Output of a DFT surrogate for possibly hypothetical materials (not first-principles results)

- PrAuGe (space group Pmmn): ML-r2SCAN plasma frequency 2.40 eV
- Y12Cu2Ir5Pd5 (space group Cmmm): ML-r2SCAN plasma frequency 3.89 eV
- GaCr3B4 (space group Immm): ML-r2SCAN plasma frequency 2.12 eV
- Ba2In4Te4Pt5 (space group R-3m): ML-r²SCAN+rVV10 plasma frequency 2.47 eV
- PmYMn (space group Fd-3m): ML-r2SCAN plasma frequency 2.33 eV
- LaY3AsP3 (space group P4322): ML-r2SCAN plasma frequency 1.04 eV
- LaCoIr2PtRh (space group P-6): ML-r2SCAN plasma frequency 3.17 eV
- La6Y7 (space group R-3m): ML-r2SCAN plasma frequency 2.07 eV
- LaPd2AsP (space group P4/nmm): ML-r2SCAN plasma frequency 3.82 eV
- NiCu5Ag6 (space group Immm): ML-r2SCAN plasma frequency 6.67 eV
- MnPt6Nb5 (space group Cmmm): ML-r2SCAN plasma frequency 4.23 eV
- Y2LuAgTe (space group P4/mmm): ML-r2SCAN plasma frequency 2.99 eV
- Rh2FeIn (space group Fm-3m): ML-r2SCAN plasma frequency 4.56 eV
- Zr2NiPt6 (space group Fmmm): ML-r2SCAN plasma frequency 3.97 eV
- Y2Sc3Ga4Co2Ir (space group Cmmm): ML-r2SCAN plasma frequency 2.42 eV
- Li21Sc4S3NO6 (space group Pm-3m): ML-r2SCAN plasma frequency 2.65 eV
- SrZnAsIr3Pt (space group Pc): ML-r2SCAN plasma frequency 2.83 eV
- LaPdPtSb2 (space group P4/nmm): ML-r2SCAN plasma frequency 3.80 eV
- Na2TaH6 (space group P-62m): ML-r2SCAN plasma energy in r2SCAN 2.22 eV
- BaCu2MnSe4 (space group I222): ML-r²SCAN+rVV10 plasma frequency 1.43 eV
- Mg5Ga5PdAu (space group C2/m): ML-r2SCAN plasma frequency 5.67 eV
- CoPdSi (space group P4/nmm): ML-r2SCAN plasma frequency 3.63 eV
- Sr3Hf5Sc6Ge4 (space group I4mm): ML-r2SCAN plasma frequency 1.92 eV
- MgMn4AlGa3Ge3 (space group Pmmn): ML-r2SCAN plasma frequency 2.49 eV